Surrogate-model predictions

Compound  Functional  Remark  Result
cubic Nb(110) grown on orthorhombic CaH₂(100)  ML-r2SCAN+rVV10  this method failed a lab check: work of separation  work of separation (WoS) 1.82 J/m2
orthorhombic Nb₂C(201) grown on cubic RuAl(100)  ML-r2SCAN+rVV10  -  work of separation (WoS) 6.32 J/m2
cubic Ag(110) grown on rhombohedral SrSn₂As₂(0001)  ML-r2SCAN+rVV10  -  work of separation (WoS) 0.99 J/m2
Pmmn Cu3Ge(001) on Fm-3m ErAs(100)  ML-r2SCAN+rVV10  -  work of separation (WoS) 1.71 J/m2
NiAl(110) on Pb-ended PbTiO3(100) (tetragonal perovskite structure)  ML-r2SCAN+rVV10  this method failed a lab check: a work of adhesion's change between two substrates  interfacial cleavage energy 1.1 J/m2
cubic LiGa(111) grown on cubic LaH₂(111)  ML-r2SCAN+rVV10  -  work of separation (WoS) 1 J/m2
I41md NbP(001) on I4/mmm TiAl3(101)  ML-r2SCAN+rVV10  -  work of separation (WoS) 3.76 J/m2
tetragonal Ba₄Sb₂O(101) grown on tetragonal CdAs₂(100)  ML-r2SCAN+rVV10  -  work of separation (WoS) 1.03 J/m2
P6/mmm YGa2(0001) on Fm-3m CeO2(111)  ML-r2SCAN+rVV10  this method failed a lab check: work of separation  work of separation (WoS) 2.43 J/m2
Cr(110) on a Si₃N₄(0001) (β-silicon nitride type) substrate  ML-r2SCAN+rVV10  this method failed its lab check  interfacial cleavage energy 3.29 J/m2
monoclinic TiO(001) grown on hexagonal Zr₅Si₃(101̄1)  ML-r2SCAN+rVV10  -  work of separation (WoS) 3.14 J/m2
hexagonal Mo₂GaC(0001) grown on cubic Pb(100)  ML-r2SCAN+rVV10  -  work of separation (WoS) 2.68 J/m2
trigonal Ta₂N(112̄1̄) grown on trigonal MgI₂(0001)  ML-r2SCAN+rVV10  this method failed a lab check: work of separation  work of separation (WoS) 0.28 J/m2
F-43m InSb(100) on Pbcn AlTaO4(010)  ML-r2SCAN+rVV10  -  work of separation (WoS) 0.71 J/m2
P6/mmm YCu5(10-10) on Pnma GeSe(100)  ML-r2SCAN+rVV10  this method failed a lab check: work of separation  work of separation (WoS) 1.7 J/m2
orthorhombic CoB(110) grown on cubic SrZrO₃(100)  ML-r2SCAN+rVV10  this method failed a lab check: work of separation  work of separation (WoS) 2.12 J/m2
cubic NbN(100) grown on cubic ScRh₃(100)  ML-r2SCAN+rVV10  -  work of separation (WoS) 3.63 J/m2
cubic HoMg(100) grown on cubic KI(100)  ML-r2SCAN+rVV10  this method failed a lab check: work of separation  work of separation (WoS) 0.34 J/m2
cubic V₃Si(100) grown on rhombohedral IrF₃(101̄4)  ML-r2SCAN+rVV10  this method failed a lab check: work of separation  work of separation (WoS) 4.7 J/m2
Pnnm CrB4(101) on P-43m Cu3NbS4(100)  ML-r2SCAN+rVV10  this method failed a lab check: work of separation  work of separation (WoS) 1.31 J/m2
tetragonal Mo₃B₂(110) grown on orthorhombic SnS(100)  ML-r2SCAN+rVV10  this method failed a lab check: work of separation  work of separation (WoS) 2.37 J/m2
cubic TiRe(111) grown on cubic YPt₂(110)  ML-r2SCAN+rVV10  -  work of separation (WoS) 4.35 J/m2
hexagonal Nb₃Se₄(101̄0) grown on tetragonal Ni₂B(110)  ML-r2SCAN+rVV10  -  work of separation (WoS) 2.01 J/m2
tetragonal In(110) grown on cubic TiC(100)  ML-r2SCAN+rVV10  -  work of separation (WoS) 1.61 J/m2
hexagonal WC(101̄0) grown on hexagonal Cd(101̄1)  ML-r2SCAN+rVV10  -  work of separation (WoS) 1.84 J/m2
cubic ZnS(110) grown on trigonal Ag₂BaS₂(0001)  ML-r2SCAN+rVV10  -  work of separation (WoS) 0.58 J/m2
hexagonal Ta₂GaC(0001) grown on orthorhombic Cr₃C₂(001)  ML-r2SCAN+rVV10  -  work of separation (WoS) 5.34 J/m2
Fm-3m LaS(100) on Fd-3m MgCu2(111)  ML-r2SCAN+rVV10  -  work of separation (WoS) 1.76 J/m2
cubic Ni(110) grown on cubic Bi₂Ir₂O₇(111)  ML-r2SCAN+rVV10  -  work of separation (WoS) 2.49 J/m2
tetragonal YSi₂(001) grown on cubic CaF₂(111)  ML-r2SCAN+rVV10  this method failed a lab check: work of separation  work of separation (WoS) 0.39 J/m2
cubic ScPt₃(111) grown on hexagonal Ta₂AlC(0001)  ML-r2SCAN+rVV10  -  work of separation (WoS) 5.19 J/m2
trigonal Ti₃O(101̄0) grown on cubic PrMg₂(111)  ML-r2SCAN+rVV10  -  work of separation (WoS) 2.32 J/m2